Machine-learning estimates for known or invented materials.

At the ML-r²SCAN level, CuCd2TlS4 [No. 1] shows a hole-polaron binding energy E_b of 18.6 meV.
According to ML-r²SCAN, Ge2BP [I-42d] has a hole-polaron binding energy E_b of 1.37 meV.